Estimates, from a fitted model

# ML-estimated electron effective mass [m₀]; ML-estimated volume per atom [Å³ per atom]; ML-estimated thermal expansion coefficient α [10⁻⁶/K]
Na2.7K0.3AlSe3 0.286, 26, 25.5
In3AlAs4 0.0501, 26, 5.4
BaNiSe2 1.27, 24, 17.2
ScSeI 1.16, 30, 17.3
Pb0.89Sn0.11Se 0.0475, 29, 19.8
BiSeCl 0.382, 27, 20.4
Cd1.45In1.1Pb0.045Sn0.405O4 0.194, 12.9, 9.7
R-3m BaInGaO4 0.341, 14.9, 9.0
Zn3.1Cd0.9Se4 0.132, 24, 7.4
Sr0.87Cd0.58In1.1Sn0.45O4 0.281, 13.3, 11.2
Mo0.92W0.08O3 0.96, 13.2, 16.9
Te9B6SnSe 0.89, 25, 13.0
Ca3Yb6H2O13 24.5, 12.4, 10.3
P-3m1 Ba0.9Sr0.1Ca2As2 0.64, 32, 14.6